Estimates for ideal, clean interfaces

hexagonal tungsten carbide (101̄0) deposited on orthorhombic Sr₃Sn₂O₇(100) by ML-predicted r2SCAN+rVV10 (remark: this method failed a lab check: work of separation) → work of separation W_sep 0.66 J m⁻²
bcc chromium(100) deposited on rhombohedral RbYS₂(101̄4) by ML-predicted r2SCAN+rVV10 (remark: this method failed a lab check: work of separation) → work of separation W_sep 0.8 J m⁻²
C15 YRh₂(110) deposited on tetragonal Zr₅Te₄(110) by ML-predicted r2SCAN+rVV10 → work of separation W_sep 2.2 J m⁻²
layered lithium niobite (0001) deposited on cubic cesium fluoride (100) by ML-predicted r2SCAN+rVV10 → work of separation W_sep 0.74 J m⁻²
L12 VIr₃(111) deposited on hexagonal Nb₅N₆(0001) by ML-predicted r2SCAN+rVV10 → work of separation W_sep 3.07 J m⁻²
I4/mcm CoSn2(110) on P63/mmc Mg(10-10) by ML-predicted r2SCAN+rVV10 → work of separation W_sep 1.64 J m⁻²
Pm-3m HfRu(110) on I4/mmm Sr3Ti2O7(001) by ML-predicted r2SCAN+rVV10 (remark: this method failed a lab check: work of separation) → work of separation W_sep 1.32 J m⁻²
magnesium carbonate (101̄4)/rhenium(0001) interface by ML-predicted r2SCAN+rVV10 (remark: this method failed a lab check: a work of adhesion's change between two substrates) → work of separation W_sep 0.68 J m⁻²
cubic YPt₃(100) deposited on cubic germanium(111) by ML-predicted r2SCAN+rVV10 (remark: this method failed a lab check: work of separation) → work of separation W_sep 3.03 J m⁻²
cubic indium arsenide (100) deposited on orthorhombic silicon diselenide (010) by ML-predicted r2SCAN+rVV10 → work of separation W_sep 0.39 J m⁻²
cubic LaRu₂(100) deposited on tetragonal calcium molybdate (001) by ML-predicted r2SCAN+rVV10 (remark: this method failed a lab check: work of separation) → work of separation W_sep 1.56 J m⁻²
P42/mnm MnO2(100) on Fm-3m GeTe(100) by ML-predicted r2SCAN+rVV10 → work of separation W_sep 0.9 J m⁻²
cubic Li₂AgSb(100) deposited on cubic barium selenide (100) by ML-predicted r2SCAN+rVV10 → work of separation W_sep 0.82 J m⁻²
tetragonal Zr₅Te₄(100) deposited on cubic MgAg(100) by ML-predicted r2SCAN+rVV10 → work of separation W_sep 0.92 J m⁻²
cubic LuPd(110) deposited on trigonal germanium dioxide (101̄0) by ML-predicted r2SCAN+rVV10 (remark: this method failed a lab check: work of separation) → work of separation W_sep 3.78 J m⁻²
cubic scandium monoselenide (100) deposited on cubic aluminum arsenide (100) by ML-predicted r2SCAN+rVV10 (remark: this method failed a lab check: work of separation) → work of separation W_sep 1.35 J m⁻²